Crystal, Functional, Free energy of segregation to grain boundaries [eV]
I dissolved in Ir at 400 K, ML-r²SCAN, -1.8
Re in Cu at 700 K, ML-r²SCAN, -0.3
Mn in Co at 600 K, ML-r²SCAN, -0.3
Rh(S) alloy at 800 K, ML-r²SCAN, -1.5
Ta(La) alloy at 550 K, ML-r²SCAN, -1.4
Pt(F) alloy at 900 K, ML-r²SCAN, -0.6
Ti(Co) alloy at 900 K, ML-r²SCAN, -0.7
Ta(W) alloy at 900 K, ML-r²SCAN, -0.1